Q: What does ML-r2SCAN+D3 give for amorphous Sb37Te57Se6 (remark: a learned potential made the glass)?
A: The formation energy is 0.0 eV/atom.

Task: estimate the ML-DFT (r2SCAN) result for amorphous Zr63Si17B20 (remark: a learned potential made the glass).
Answer: density 5.9 g/cm³

Task: estimate the ML-r2SCAN+rVV10 result for the (100) surface plane of monoclinic BaS2F10 [C2/c, No. 15].
Answer: ionization potential 7.9 eV

Task: estimate the ML-hybrid DFT (HSE06) result for Mn incorporated on the Ga sublattice (Mn_Ga) in tetragonal silver mercury gallium sulfide AgHg2GaS4 [I-42m, No. 121] (remark: further charges may be stable).
Answer: transition level above valence band (+1/0) 0.1 eV